Properties predicted by machine learning for real and hypothetical materials.

- SrSiO3 (strontium metasilicate) (C2/c), P_Si center: ML-r2SCAN with HSE06 band edges (remark: further charges may be stable) transition level above valence band (0/-1) 5.0 eV
- ditantalum boride (001) (I4/mcm) on top of silicon carbide (110) (F-43m): ML-r2SCAN+rVV10 with HSE06 band edges (remark: this method failed a lab check) electron barrier 0.5 eV
- Sn6Pt2Rh (Immm): ML-r2SCAN shear modulus 32 GPa
- Te-Ge-P glass (32 at.% Ge and 8 at.% P, balance Te): ML-r2SCAN+rVV10 (remark: a learned potential made the glass) density 5.3 g/cm³
- Se-Ge-Al-Sb glass (30 at.% Ge, 19 at.% Al and 13 at.% Sb, balance Se): ML-r2SCAN+D3 (remark: a learned potential made the glass) estimated gap without tail states 1.5 eV
- Al4PdIrCa2 (Amm2), Al–Ca exchange defect, charge: 0: ML-r2SCAN energy to exchange two nearby atoms 1.9 eV
- Y5Li3Se8 (R-3m): ML-r2SCAN+rVV10 formation energy -2.0 eV per atom
- zirconium diselenide monolayer/niobium (100): ML-r2SCAN+rVV10 unrelaxed work of separation 2.6 J/m²